gallium-arsenic-tellurium-selenium glass (5 at.% Ga, 28 at.% As, 33 at.% Te and 34 at.% Se) by an ML model of a learned potential -> mass per unit volume 4.89 g cm⁻³
Ba3P3O10Cl in Pca21 by ML-r²SCAN+U+rVV10 -> estimated E$_{g}$ 5.93 eV
SrNd2Te4 in P2/m, Te vacancy by ML-DD-RSH-CAM (remark: further charges may be stable; 4f levels left out) -> (0/1−) thermodynamic transition level above the valence band edge 1.95 eV
Y$_{38.2}$Zr$_{4.2}$O$_{40.8}$N$_{16.7}$ glass by ML-r²SCAN+rVV10 (remark: a learned potential made the glass) -> energy of formation -3.12 eV atom⁻¹
GeH$_{2}$K$_{10}$O$_{10}$Si in P$\bar{1}$ by ML-r²SCAN -> ε(0) 7.4
NdScO$_{3}$(100)/Si(100) stack by ML-r²SCAN+rVV10 with HSE06 band edges (remark: 4f levels left out) -> valence band offset ΔE$_{v}$ (positive if lower in the substrate) -3.62 eV
B$_{2}$Nb in Fm$\bar{3}$m, (110)-oriented surface by ML-PBEsol -> surface energy 2.57 J/m²
S11H17CdI2N3 in P-1 by ML-r²SCAN+rVV10 -> estimated E$_{g}$ 2.63 eV